ML estimates for real and hypothetical materials:

With ML-r2SCAN+rVV10, we obtain for melt-quenched amorphous Si0.67Al0.22B0.11O1.835 (remark: a learned potential made the glass) a tensile modulus of 67 GPa.
With ML-r2SCAN+rVV10, we obtain for melt-quenched amorphous Te0.51Al0.41Nb0.08O1.835 (remark: a learned potential made the glass) a tensile modulus of 65 GPa.
Calculations on melt-quenched amorphous Hf0.59Lu0.27Si0.14OxNy (N/(N+O) = 0.3) with ML-r2SCAN+rVV10 (remark: a learned potential made the glass) yield a tensile modulus of 141 GPa.
With ML-r2SCAN meta-GGA, we obtain for a-B5C7Cu88 (remark: a learned potential made the glass; the modulus is about 15% above a fully relaxed glass's) a tensile modulus of 88 GPa.
Calculations on melt-quenched amorphous Si0.89Ca0.11OxNy (N/(N+O) = 0.25) with ML-r2SCAN+rVV10 (remark: a learned potential made the glass) yield a tensile modulus of 100 GPa.
With ML-r2SCAN+rVV10, we obtain for amorphous La46Si29Ni25 oxide (remark: a learned potential made the glass) a tensile modulus of 80 GPa.
Calculations on melt-quenched amorphous Zn0.77Si0.13Al0.1O1.18 with ML-r2SCAN+rVV10 (remark: a learned potential made the glass) yield a tensile modulus of 90 GPa.
With ML-r2SCAN+rVV10, we obtain for melt-quenched amorphous W0.53Al0.47OxNy (N/(N+O) = 0.48) (remark: a learned potential made the glass) a tensile modulus of 135 GPa.
Calculations on melt-quenched amorphous In0.58Si0.22Zr0.12La0.08O1.67 with ML-r2SCAN+rVV10 (remark: a learned potential made the glass) yield a tensile modulus of 97 GPa.
With ML-r2SCAN+rVV10, we obtain for melt-quenched amorphous B0.66Mg0.2Si0.14OxNy (N/(N+O) = 0.2) (remark: a learned potential made the glass) a tensile modulus of 67 GPa.
Calculations on amorphous Ga54Ge25Hf21 oxide with ML-r2SCAN+rVV10 (remark: a learned potential made the glass) yield a tensile modulus of 107 GPa.
With ML-r2SCAN+rVV10, we obtain for melt-quenched amorphous Si0.93P0.07OxNy (N/(N+O) = 0.73) (remark: a learned potential made the glass) a tensile modulus of 211 GPa.